Surrogate-model predictions

Task: estimate the surrogate r²SCAN+rVV10 result for V3Sb (111)/Ag2SiS3 (10-1) (remark: this method failed a lab check: work of separation).
Answer: separation work 2.15 J/m²

Task: estimate the surrogate r²SCAN+rVV10 result for Co2Si (100)/CuBr (100) (remark: this method failed a lab check: work of separation).
Answer: separation work 1.94 J/m²

Q: What does surrogate r²SCAN+rVV10 give for Pm-3m Pd3Sn(111) on P63mc BeO(0001)A (remark: this method failed a lab check: work of separation)?
A: The separation work is 0.82 J/m².

Q: What does surrogate r²SCAN+rVV10 give for Ta2O5 (111)/CdF2 (111)?
A: The separation work is 1.28 J/m².

Q: What does surrogate r²SCAN+rVV10 give for Pm-3m SrHg(110) on Pm-3n W(110)?
A: The separation work is 2.24 J/m².

Task: estimate the surrogate r²SCAN+rVV10 result for LiZnP (110)/Bi12SiO20 (110).
Answer: separation work 0.83 J/m²

Q: What does surrogate r²SCAN+rVV10 give for Hf (10-11)/Ti3AlN (100)?
A: The separation work is 3.63 J/m².

Q: What does surrogate r²SCAN+rVV10 give for CaMoO4 (001)/hexagonal Si3N4 (10-10)?
A: The separation work is 1.42 J/m².

Task: estimate the surrogate r²SCAN+rVV10 result for TlBr (110)/trigonal Si3N4 (10-10).
Answer: separation work 1.42 J/m²

Task: estimate the surrogate r²SCAN+rVV10 result for RbIO3 (11-20)/Nd2O2Te (103).
Answer: separation work 0.87 J/m²

Q: What does surrogate r²SCAN+rVV10 give for Pm-3n Mo3Ge(111) on P-3m1 ZrTe2(0001)?
A: The separation work is 1.82 J/m².

Task: estimate the surrogate r²SCAN+rVV10 result for Ni3S2 (10-11)/In (001).
Answer: separation work 1.26 J/m²